Calculated results with some random noise added

* 4H-SiC, complex of interstitial O and a single Cl atom replacing C at nearest-neighbour separation: approximate HSE06 reaction energy gain for Cl_C(+3) + O_i(0) → Cl_C–O_i(+3) -0.01 eV
* monoclinic HfO2, Sn on Hf's site next to Sn on Hf's site: approximate HSE06 distance of the +1/0 level below the conduction band 5.67 eV